Estimated by a model fitted to DFT

surrogate r²SCAN+rVV10 gives an YGe₃ (010)/CrB (111) stack a work of separation (WoS) of 2.89 J/m2.
surrogate r²SCAN+rVV10 predicts that a Sc₅Si₃ (0001)/CuS (0001) stack has a work of separation (WoS) of 3.92 J/m2.
surrogate r²SCAN+rVV10 predicts that the YAlO₃ (100)–Al₃Sc (111) interface (remark: this method failed a lab check: a work of adhesion's change between two substrates) has an interfacial cleavage energy of 1.47 J/m2.
surrogate r²SCAN+rVV10 gives a TiAl₃ (001)/PtCoO₂ (0001) stack a work of separation (WoS) of 6.58 J/m2.
surrogate r²SCAN+rVV10 gives the TiSi-terminated Ti₅Si₃ (0001)–Pb (111) interface (remark: this method has passed no lab check, and failed one on pairs that react) an interfacial cleavage energy of 1.43 J/m2.
surrogate r²SCAN+rVV10 predicts that a NiSi (001)/TbMg (100) stack has a work of separation (WoS) of 3.36 J/m2.
surrogate r²SCAN+rVV10 gives a HfSi₂ (010)/Cs₂SnCl₆ (100) stack (remark: this method failed a lab check: work of separation) a work of separation (WoS) of 0.23 J/m2.
surrogate r²SCAN+rVV10 gives a TbHg (111)/Ta₃AlC₂ (0001) stack a work of separation (WoS) of 3.23 J/m2.